- CuAlTe2(001) on Ge(100): ML-r2SCAN+rVV10 with HSE06 band edges valence band offset (CuAlTe2 relative to Ge) -0.6 eV